Formula, Space group, Method, Result
(010)-oriented Zr₃O₇ surface, No. 2, ML-r2SCAN+rVV10, surface formation energy 1.31 J m-2
K₃AgGeO₃, No. 7, ML-r2SCAN, predicted Eg 1.90 eV